These calculated values have been blurred a little, so none is exact.

As for sample 20 of the a-Ti0.50(Si,Ge)0.50/Si0.5Ge0.5 contact stack with S in place of Ge in the film (site 2, coordination shell of 2 Ti, 2 Ge and 2 Si) (remark: the film changed), the segregation energy relative to the bulk with approximate HSE06 + SOC comes out at -2.5 eV.
In this work, the ΦBn for IrSi on GaSb(001) (remark: this method failed a lab check: a barrier's change between two contacts on one III–V crystal; this method failed a lab check: a barrier's change between two nitrides or other such compounds on Si or Ge) at the approximate r²SCAN with HSE06 band edges level is 0.19 eV.
The approximate r²SCAN prediction for the unrelaxed Wad of the a-ZrO2/crystalline HfWC2 interface, with 7 O/nm² at the interface (remark: a learned potential made the glass) is about 2.63 J/m².
Note that the approximate r²SCAN maximum E_saddle among steps that move the dopant for V_{Rh}-mediated Ga_{Rh} diffusion in Rh (elemental rhodium) (No. 225, fcc) is about 0.96 eV.
